Learned estimates of DFT results for possibly hypothetical materials (not simulated directly)

Compound & Symmetry & Functional & Curie Weiss temperature [K] \\
\hline
NaMo$_{6}$Cl$_{13}$ & P$\bar{1}$, #2 & ML-r2SCAN+U & -3 \\